Machine-learning estimates, not calculations

estimated r²SCAN run on zinc-blende GaAs, Pd_i migration, q=0 finished: migration barrier = 0.29 eV